Estimated by a model fitted to DFT

At the ML-estimated r2SCAN+rVV10 level, R-3c LaCuO3(10-14) on Fm-3m PtIn2(110) shows a work per unit area to separate the interface into two free surfaces of 1.98 J m-2. At the ML-estimated r2SCAN+rVV10 level, Pbcn W2C(010) on R-3c IrF3(01-12) (remark: this method failed a lab check: work of separation) shows a work per unit area to separate the interface into two free surfaces of 3.21 J m-2. At the ML-estimated r2SCAN+rVV10 level, R-3m As(0001) on P-6m2 WC(10-11) shows a work per unit area to separate the interface into two free surfaces of 2.18 J m-2. According to ML-estimated r2SCAN+rVV10, Zn(0001) on S-ended Ti2SC(0001) (211 MAX structure) (remark: this method has passed no lab check, and failed one on pairs that react) has a reversible work per unit area to separate the interface into two free surfaces of 1.02 J m-2. At the ML-estimated r2SCAN+rVV10 level, Fm-3m Pd(111) on P63/mmc CuAlO2(11-20) (remark: this method failed a lab check: work of separation) shows a work per unit area to separate the interface into two free surfaces of 1.68 J m-2. At the ML-estimated r2SCAN+rVV10 level, HfTe₂(0001) (P3̄m1) on top of Ti₄O₅(100) (I4/m) shows a work per unit area to separate the interface into two free surfaces of 1.27 J m-2. According to ML-estimated r2SCAN+rVV10, Ti₃Se₄(101̄0) (P6₃/m) on top of SrAs(101̄0) (P6̄2m) (remark: this method failed a lab check: work of separation) has a work per unit area to separate the interface into two free surfaces of 1.43 J m-2. According to ML-estimated r2SCAN+rVV10, In(101)/KCl(001) (remark: this method failed a lab check: a work of adhesion's change between two substrates) has a reversible work per unit area to separate the interface into two free surfaces of 0.24 J m-2. At the ML-estimated r2SCAN+rVV10 level, VTc(100) (Pm3̄m) on top of TmTl(100) (Pm3̄m) shows a work per unit area to separate the interface into two free surfaces of 3.41 J m-2. At the ML-estimated r2SCAN+rVV10 level, YGe₃(001) (Cmcm) on top of NbAs(001) (I4₁md) shows a work per unit area to separate the interface into two free surfaces of 3.31 J m-2. According to ML-estimated r2SCAN+rVV10, Cmcm ScGe(111) on P63/mmc WSe2(0001) (remark: this method failed a lab check: work of separation) has a work per unit area to separate the interface into two free surfaces of 0.39 J m-2. At the ML-estimated r2SCAN+rVV10 level, Pm-3m ScPt(110) on Fm-3m K2PdCl6(110) (remark: this method failed a lab check: work of separation) shows a work per unit area to separate the interface into two free surfaces of 2 J m-2. According to ML-estimated r2SCAN+rVV10, NiB(010) (Cmcm) on top of ZrGe(010) (Pnma) has a work per unit area to separate the interface into two free surfaces of 2.77 J m-2. According to ML-estimated r2SCAN+rVV10, I4/mcm Mo5Si3(110) on I4/mmm TiGa3(101) has a work per unit area to separate the interface into two free surfaces of 3.4 J m-2. At the ML-estimated r2SCAN+rVV10 level, TaIr₃(111) (Pm3̄m) on top of SrCaGe(001) (Pnma) (remark: this method failed a lab check: work of separation) shows a work per unit area to separate the interface into two free surfaces of 2.39 J m-2. According to ML-estimated r2SCAN+rVV10, P4/mmm Sr2Nb5O9(001) on Fm-3m LiCl(100) (remark: this method failed a lab check: work of separation) has a work per unit area to separate the interface into two free surfaces of 0.85 J m-2. According to ML-estimated r2SCAN+rVV10, Fd-3m LuRh2(100) on Fm-3m CoSi2(110) has a work per unit area to separate the interface into two free surfaces of 3.67 J m-2. According to ML-estimated r2SCAN+rVV10, Zn(0001)/HfC(001) (remark: this method has passed no lab check, and failed one on pairs that react) has a reversible work per unit area to separate the interface into two free surfaces of 1.84 J m-2. At the ML-estimated r2SCAN+rVV10 level, RuB₂(110) (Pmmn) on top of Ti₂AlN(0001) (P6₃/mmc) shows a work per unit area to separate the interface into two free surfaces of 5.35 J m-2. According to ML-estimated r2SCAN+rVV10, TmTl(111) (Pm3̄m) on top of TaB₂(101̄2) (P6/mmm) has a work per unit area to separate the interface into two free surfaces of 2.98 J m-2. At the ML-estimated r2SCAN+rVV10 level, La(110) (Fm3̄m) on top of PrHg(111) (Pm3̄m) shows a work per unit area to separate the interface into two free surfaces of 1.94 J m-2. According to ML-estimated r2SCAN+rVV10, SiC₂N₄(111) (Pn3̄m) on top of CdTe(111)B (F4̄3m) has a work per unit area to separate the interface into two free surfaces of 0.87 J m-2. According to ML-estimated r2SCAN+rVV10, Ca(110) (Fm3̄m) on top of SnO(001) (P4/nmm) (remark: this method failed a lab check: work of separation) has a work per unit area to separate the interface into two free surfaces of 0.68 J m-2. According to ML-estimated r2SCAN+rVV10, HfSiS(001) (P4/nmm) on top of YB₄(001) (P4/mbm) has a work per unit area to separate the interface into two free surfaces of 1.45 J m-2. At the ML-estimated r2SCAN+rVV10 level, Hf₂N₂S(0001) (P3̄m1) on top of SrBiO₃(011) (P2₁/c) shows a work per unit area to separate the interface into two free surfaces of 1.24 J m-2. At the ML-estimated r2SCAN+rVV10 level, Pb(111) (Fm3̄m) on top of Ti₂Se(010) (Pnnm) shows a work per unit area to separate the interface into two free surfaces of 1.86 J m-2. At the ML-estimated r2SCAN+rVV10 level, I-42d CuInSe2(101) on P-3m1 CaZn2P2(0001) shows a work per unit area to separate the interface into two free surfaces of 0.59 J m-2. According to ML-estimated r2SCAN+rVV10, CaAg(010) (Cmcm) on top of TaSi₂(0001) (P6₄22) has a work per unit area to separate the interface into two free surfaces of 2.03 J m-2. At the ML-estimated r2SCAN+rVV10 level, SiTe₂(0001) (P3̄m1) on top of TbMg(100) (Pm3̄m) shows a work per unit area to separate the interface into two free surfaces of 2.95 J m-2. At the ML-estimated r2SCAN+rVV10 level, I-42d CuInS2(101) on P63/mmc MoS2(0001) shows a work per unit area to separate the interface into two free surfaces of 0.26 J m-2. According to ML-estimated r2SCAN+rVV10, Al₃Sc(111)/CoSi(110) (remark: this method has passed no lab check, and failed one on pairs that react) has a reversible work per unit area to separate the interface into two free surfaces of 2.62 J m-2. At the ML-estimated r2SCAN+rVV10 level, SiSe₂(110) (Ibam) on top of InP(100) (F4̄3m) shows a work per unit area to separate the interface into two free surfaces of 0.35 J m-2.